Output of a DFT surrogate for real and hypothetical materials (not first-principles results).

formula; symmetry; case; theory; remark; IP [eV]
(13-3) monoclinic BaSnSb2S6 surface; Cc; from the bulk band edges; ML-HSE06; -; 6.02
(010) monoclinic ZnTiN2 surface; P2_1/c; from the bulk band edges; ML-HSE06; -; 5.23
(11-1) monoclinic LaCu3AlTc3O12 surface; P2/c; from the bulk band edges; ML-r2SCAN; -; 5.04
Al2(CN2)3; R-3c; (10-11) surface, from the bulk band edges; ML-HSE06; -; 8.40
(021) monoclinic Ag2HgSiS2Se2 surface; C2; from the bulk band edges; ML-HSE06; -; 6.09
(010) orthorhombic V2Pt3S8 surface; Pbam; from the bulk band edges; ML-r2SCAN; -; 5.78
(112) tetragonal RbPr2Mn3CuAg2Se6 surface; I-4m2; from the bulk band edges; ML-HSE06; 4f levels left out; 4.73
(001) orthorhombic IrSbS3 surface; Pnma; from the bulk band edges; ML-r2SCAN+rVV10; -; 5.02
(0001) rhombohedral La4Ti3O12 surface; R-3; from the bulk band edges; ML-HSE06; -; 6.12
PbSnO2; P21/c; (100) surface, from the bulk band edges; ML-HSE06; -; 5.06
(001) orthorhombic Hg2SiO4 surface; Pnma; from the bulk band edges; ML-r2SCAN; -; 6.72
BiYTe3; P21/m; (001) surface, from the bulk band edges; ML-HSE06; -; 5.66
(10-2) Tutton salt Cs2Cr(SO4)2·6H2O surface; -; from the bulk band edges; ML-r2SCAN+U; -; 3.56
RbBeV2O7; P2/c; (010) surface, from the bulk band edges; ML-HSE06; -; 7.99
(001) orthorhombic CdV2O6 surface; Pnma; from the bulk band edges; ML-r2SCAN; -; 7.70
(010) orthorhombic BaZnOS surface; Cmcm; from the bulk band edges; ML-r2SCAN; -; 5.78
(310) orthorhombic RbNaSe3 surface; Cmc2_1; from the bulk band edges; ML-HSE06; -; 4.86
(11-20) hexagonal ordered Al1.5Ga1.5CuP2S2 surface; P6_1; from the bulk band edges; ML-r2SCAN; -; 5.20
BeZnTe2; Cm; (010) surface, from the bulk band edges; ML-HSE06; -; 5.52
(100) orthorhombic BaLaON surface; Pca2_1; from the bulk band edges; ML-HSE06; -; 2.45
La4Zn3Cd3O12; C2/m; (111) surface, from the bulk band edges; ML-r2SCAN; -; 4.64
(100) orthorhombic K2ZrO3 surface; Cmc2_1; from the bulk band edges; ML-r2SCAN; -; 4.04
(201) monoclinic CaZn(SO4)2 surface; C2/m; from the bulk band edges; ML-HSE06; -; 9.14
(114) tetragonal DyAsO4 surface; I4_1/amd; from the bulk band edges; ML-HSE06; 4f levels left out; 9.02
Rb3AuO; Pm-3m; (110) surface, from the bulk band edges; ML-r2SCAN; -; 2.02
(10-2) monoclinic (H3O)HSO4 surface; P2_1/c; from the bulk band edges; ML-r2SCAN+rVV10; -; 8.42
(001) orthorhombic Ca5P2As2 surface; Cmce; from the bulk band edges; ML-HSE06; -; 2.67
(11-20) rhombohedral LaCoO3 surface; -; from the bulk band edges; ML-r2SCAN; -; 5.88
(010) orthorhombic BaMgV2O7 surface; Pnma; from the bulk band edges; ML-HSE06; -; 8.22
ScNbMoO7; Cm; (001) surface, from the bulk band edges; ML-r2SCAN; -; 8.51
(110) monoclinic MgVP2O7 surface; P2_1/c; from the bulk band edges; ML-HSE06; -; 4.93
(110) monoclinic LiSi2O3N surface; Pc; from the bulk band edges; ML-HSE06; -; 8.03